# Predictions of a model fitted to DFT for possibly hypothetical materials (not first-principles results)

Task: estimate the ML-DFT-r2SCAN result for Cs15Ir2O3F13 in P-1.
Answer: estimated band-gap energy 1.42 eV

Task: estimate the ML-r2SCAN+rVV10 with HSE06 band edges result for Fm-3m ScB12(111) on P-3m1 CaI2(0001) (remark: this method failed a lab check).
Answer: n-type SBH 2.49 eV

Task: estimate the ML-HSE06 on a learned potential's paths result for vacancy-mediated Cu self-diffusion in copper thiogallate in #122 (ion charge: 1, path: the easiest).
Answer: Em 1.01 eV

Q: What does ML-DFT-r2SCAN give for BiScLi2Sb2S7 in #14?
A: The E_form is -0.99 eV atom⁻¹.

Q: What does ML-DFT-r2SCAN give for the PbTa–a-SiO2 interface (remark: a learned potential made the glass; this method failed a lab check)?
A: The effective work function (EWF) is 4.12 eV.

Q: What does ML-DFT-r2SCAN give for a (11-1)-oriented MoCrYC4O surface in #8?
A: The ΔE_N* (r2SCAN) is -0.90 eV.

Task: estimate the ML-r2SCAN+rVV10 with HSE06 band edges result for V (110)/Li-terminated LiAlO2 (101) (γ-LiAlO2 structure).
Answer: n-type SBH 1.56 eV

Task: estimate the ML-r2SCAN+rVV10 with HSE06 band edges result for the Mo (100)/LiTaO3 (11-20) interface (remark: this method failed a lab check).
Answer: n-type SBH 1.06 eV

Q: What does ML-DFT-r2SCAN give for CdHgLi2Cl4 in #121?
A: The E_form is -1.47 eV atom⁻¹.

Q: What does ML-HSE06 with spin–orbit coupling give for the In0.9375Ga0.0625As/In0.25Al0.75As interface (substrate: GaSb(001)) (remark: this method failed a lab check)?
A: The conduction band offset (In0.25Al0.75As relative to In0.9375Ga0.0625As) is 0.94 eV.

Q: What does ML-DFT-r2SCAN give for Zr6Ta6In2FePd in P1?
A: The E_form is -0.13 eV atom⁻¹.

Task: estimate the ML-r2SCAN+U result for VCu2O3 in #190.
Answer: E_form -1.47 eV atom⁻¹

Task: estimate the ML-DFT-r2SCAN result for ZrAl4SnPt4 in I4mm.
Answer: B0 156 GPa

Q: What does an ML model of the study of a defect (r2SCAN, against HSE06's band edges) give for Sc at the Mo position in MoBa2N3 in #2 (remark: further charges may be stable)?
A: The formation energy of the defect with the Fermi level at mid-gap, under growth conditions that favour it is 1.64 eV.

Task: estimate the ML-DFT-HSE06 result for the (30-31) surface of Na2MnF6 in P63mc (from the bulk band edges).
Answer: ionization potential 10.77 eV

Q: What does ML-r2SCAN+rVV10 with HSE06 band edges give for the Pt (100)/SiO2 (100) (P4_12_12) interface, fit 4 (remark: this method failed a lab check)?
A: The n-type SBH is 4.23 eV.

Task: estimate the ML-DFT-r2SCAN result for the Ir3La–a-ZrO2 interface (remark: a learned potential made the glass; this method failed a lab check).
Answer: effective work function (EWF) 3.85 eV

Task: estimate the ML-HSE06 with spin–orbit coupling result for the In0.125Ga0.875N/In0.25Al0.5625Ga0.1875N interface (substrate: ZnO(10−10)) (remark: this method failed a lab check).
Answer: valence band offset (In0.125Ga0.875N relative to In0.25Al0.5625Ga0.1875N) 0.18 eV

Task: estimate the ML-DFT-r2SCAN result for the Ni(Bi) alloy at 900 K.
Answer: GB segregation free energy -1.13 eV

Q: What does ML-HSE06 on a learned potential's paths give for Mg migration by the interstitial mechanism in Li30Mg14TiO31 in I212121 (charge: 2, path: the easiest)?
A: The Em is 1.16 eV.

Q: What does ML-r2SCAN+rVV10 with HSE06 band edges give for Fm-3m NaI(100) on Fm-3m MgO(100)?
A: The valence band offset (NaI relative to MgO) is 0.38 eV.

Task: estimate the ML-DFT-HSE06 result for Sr2LaTeRh2O9 in #59.
Answer: estimated band-gap energy 0.04 eV

Task: estimate the ML-DFT-r2SCAN result for SrAgAuSn2 in I-4m2.
Answer: plasma frequency 5.50 eV

Task: estimate the ML-HSE06 with spin–orbit coupling result for the GaAs0.3125Sb0.6875/Hg0.0625Cd0.9375S0.25Se0.75 interface (substrate: In0.5Al0.5As(001)) (remark: this method failed a lab check).
Answer: valence band offset (GaAs0.3125Sb0.6875 relative to Hg0.0625Cd0.9375S0.25Se0.75) 1.35 eV